# Predictions of a model fitted to DFT for known or invented materials (not calculations)

Compound, Space group, System, Functional, Remark, Result
WTe2 (tungsten(IV) telluride), "R3m, rhombohedral", "W_i center, at the chemical potential limit most favorable to the defect", ML-r2SCAN+rVV10 with HSE06 band edges, further charges may be stable, midgap formation energy 3.90 eV
ordered Ga0.5Al0.5Sb, "P-4m2, tetragonal", "Sb_i center, at the chemical potential limit most favorable to the defect", ML-r2SCAN+rVV10 with HSE06 band edges, further charges may be stable, midgap formation energy 3.21 eV
Ca4F6O2, "Cmmm, orthorhombic", Pd_i center, "an ML model of the study of a defect (r2SCAN+rVV10, against HSE06's band edges)", further charges may be stable, ΔEf of the defect at midgap under optimal growth conditions for its formation 4.12 eV
SrZn3TiN4, I41/a, "Zn on Sr's site, in the growth that favours it most", ML-r2SCAN with HSE06 band edges, further charges may be stable, midgap formation energy 1.96 eV
Li4GeO4, Cmcm, "Al on Ge's site, in the growth that favours it most", ML-r2SCAN with HSE06 band edges, further charges may be stable, midgap formation energy -0.01 eV
BrF2In, "I4_1/amd, tetragonal", "S_F center, at the chemical potential limit most favorable to the defect", ML-r2SCAN+rVV10 with HSE06 band edges, further charges may be stable, midgap formation energy 1.75 eV
CdCu2GeSTe3, "Cm, monoclinic", "Ga_i center, at the chemical potential limit most favorable to the defect", ML-r2SCAN+rVV10 with HSE06 band edges, further charges may be stable, midgap formation energy 2.34 eV
CaGa2S4 (calcium gallium sulfide), "Fddd, orthorhombic", "Va_Ca center, at the chemical potential limit most favorable to the defect", ML-r2SCAN with HSE06 band edges, further charges may be stable, midgap formation energy 0.42 eV
LiGaTe2 (lithium gallium ditelluride), "I-42d, tetragonal", "Va_Te center, at the chemical potential limit most favorable to the defect", ML-r2SCAN+rVV10 with HSE06 band edges, further charges may be stable, midgap formation energy 2.02 eV
ordered Sc0.25Al0.75B7N8, "Cm, monoclinic", "N_i center, at the chemical potential limit most favorable to the defect", ML-r2SCAN with HSE06 band edges, further charges may be stable, midgap formation energy 4.58 eV
CuBSeS, Cc, "Ga on Cu's site, in the growth that favours it most", ML-r2SCAN with HSE06 band edges, further charges may be stable, midgap formation energy 3.14 eV
ZnGa2S4, I222, "I on S's site, in the growth that favours it most", ML-r2SCAN with HSE06 band edges, further charges may be stable, midgap formation energy 1.34 eV
FeGaN2, Pna21, Fe vacancy, "an ML model of the study of a defect (r2SCAN, against HSE06's band edges, with one trapped carrier's self-interaction removed)", further charges may be stable, ΔEf of the defect at midgap under optimal growth conditions for its formation 4.87 eV
CsCdBr3, P63/mmc, "interstitial H, in the growth that favours it most", ML-r2SCAN+rVV10 with HSE06 band edges, further charges may be stable, midgap formation energy 1.88 eV
O3SnZr, "R-3, rhombohedral", Ti_Zr center, "an ML model of the study of a defect (r2SCAN+rVV10, against HSE06's band edges)", further charges may be stable, ΔEf of the defect at midgap under optimal growth conditions for its formation 0.03 eV
MgZnSn2As4, I-4, "Pd on Zn's site, in the growth that favours it most", ML-r2SCAN+rVV10 with HSE06 band edges, further charges may be stable, midgap formation energy 1.56 eV
C6H16ClN, "P2_1, monoclinic", "O_H center, at the chemical potential limit most favorable to the defect", ML-r2SCAN+rVV10 with HSE06 band edges, further charges may be stable, midgap formation energy 2.04 eV
AgAlS4Zr, "Imma, orthorhombic", "Va_Zr center, at the chemical potential limit most favorable to the defect", ML-r2SCAN+rVV10 with HSE06 band edges, further charges may be stable, midgap formation energy 2.77 eV
Ga3Te2S, Cmcm, N on S's site, "an ML model of the study of a defect (r2SCAN+rVV10, against HSE06's band edges)", further charges may be stable, ΔEf of the defect at midgap under optimal growth conditions for its formation 1.67 eV
CaCuS2SeY, "Cmcm, orthorhombic", "H_i center, at the chemical potential limit most favorable to the defect", ML-r2SCAN+rVV10 with HSE06 band edges, further charges may be stable, midgap formation energy 1.89 eV
AgAlS2 (silver thioaluminate), "Pna2_1, orthorhombic", "Cl_S center, at the chemical potential limit most favorable to the defect", ML-r2SCAN with HSE06 band edges, further charges may be stable, midgap formation energy 0.88 eV
MnZrO4, P2/c, "O vacancy, in the growth that favours it most", ML-r2SCAN with HSE06 band edges, further charges may be stable, midgap formation energy 0.66 eV
Cs2UO2(P2O7), Pmmn, "N on O's site, in the growth that favours it most", ML-r2SCAN with HSE06 band edges, further charges may be stable, midgap formation energy 2.93 eV
Ge4Lu6O17, "P2/c, monoclinic", "Cl_O center, at the chemical potential limit most favorable to the defect", ML-r2SCAN with HSE06 band edges, further charges may be stable, midgap formation energy 1.18 eV
Cu2CdSiTeSe3, Cm, "Er on Cu's site, in the growth that favours it most", ML-r2SCAN with HSE06 band edges, further charges may be stable, midgap formation energy 2.67 eV
Li2PtS3, "P-31m, trigonal", "Pt_S center, at the chemical potential limit most favorable to the defect", ML-r2SCAN+rVV10 with HSE06 band edges, further charges may be stable, midgap formation energy 2.01 eV
ordered InAs0.25P0.75, "P-43m, cubic", Cu_i center, "an ML model of the study of a defect (r2SCAN+rVV10, against HSE06's band edges)", further charges may be stable, ΔEf of the defect at midgap under optimal growth conditions for its formation 1.02 eV
CdO6Sr2Te, "P2_1/c, monoclinic", "N_Te center, at the chemical potential limit most favorable to the defect", ML-r2SCAN with HSE06 band edges, further charges may be stable, midgap formation energy 6.62 eV
CdGePSb, "Cc, monoclinic", "In_Cd center, at the chemical potential limit most favorable to the defect", ML-r2SCAN+rVV10 with HSE06 band edges, further charges may be stable, midgap formation energy 0.36 eV
Ta2Pd3Se8, Pbam, "interstitial H, in the growth that favours it most", ML-r2SCAN with HSE06 band edges, further charges may be stable, midgap formation energy 1.12 eV
Bi3GaO6, "R-3, rhombohedral", "Bi_Ga center, at the chemical potential limit most favorable to the defect", ML-r2SCAN with HSE06 band edges, further charges may be stable, midgap formation energy 0.63 eV
BiSbO4, C2/c, "Pb on O's site, in the growth that favours it most", ML-r2SCAN with HSE06 band edges, further charges may be stable, midgap formation energy 3.43 eV